ML-DFT (r2SCAN) predicts that Zn6IrCa2 in #164 has an interband contribution to ε_2 at 0.75 eV of 62.
ML-DFT (r2SCAN) predicts that GaMg6AgBa2 in #166 has an interband contribution to ε_2 at 0.75 eV of 43.2.
ML-DFT (r2SCAN) gives Ru5Ti2W in #42 an interband contribution to ε_2 at 0.75 eV of 56.
ML-DFT (r2SCAN) predicts that Pd6Ag3Cu12Gd in #38 has an interband contribution to ε_2 at 0.75 eV of 55.